# Output of a DFT surrogate for real and hypothetical materials (not first-principles results)

When the junction between In0.8125Ga0.1875As0.1875P0.8125 and Al0.1875Ga0.8125P0.875Sb0.125 grown on InP(001) is calculated with ML-HSE06+SOC (remark: this method failed a lab check), the hole barrier from In0.8125Ga0.1875As0.1875P0.8125 into Al0.1875Ga0.8125P0.875Sb0.125 is -0.4 eV.
When melt-quenched amorphous Al–Si–Zr–B–O (17.2 at.% Al, 15 at.% Si, 2.6 at.% Zr, 1.8 at.% B and 63.5 at.% O) is calculated with ML-r²SCAN with HSE06's shift (remark: a learned potential made the glass; this method failed a lab check), the predicted optical band gap (Tauc) is 5.8 eV.
We ran ML-DFT (r2SCAN) on Nb2WRe in Fm-3m and found that its predicted bandgap energy is 0.0 eV.
When a pair of Cd_Cu and Cu_Cd antisite defects in CdCuSi4O10 in P4/ncc (charge: 0) is calculated with ML-DFT (r2SCAN), the formation energy of a close antisite pair is 1.5 eV.